Machine-learning estimates, not calculations

[surrogate r2SCAN+rVV10] FeNi(101)/ScSi(111): work of separation = 3.26 J/m²
[surrogate r2SCAN+rVV10] P63/mmc RhTe(10-10) on Cmcm BaPd(010): work of separation = 1.27 J/m²